Estimates, from a fitted model

ML-estimated band gap energy [eV]
Zn0.81Mn0.19SiN2: 3.9
HgSeBr: 2.2
Li2Be4B4O11: 8.0
Hg0.75Cd0.25O: 2.0
YRhO3: 1.8
Sr2MgTeO6: 4.3
Li4Sr3Si2P6: 1.9
Ca0.9Rh0.1Mn2O4: 1.9
PS2: 3.1
La6MgSn2O14: 4.7
Ca3Cu3Sc4O12: 2.4
AgH (space group Fm-3m): 2.0
Na3MoN3: 2.1
Y6In32S21: 1.0
In4Se2.92Te0.08: 0.66
Sr3Sc1.2Ti0.8Ni2S2O5: 1.3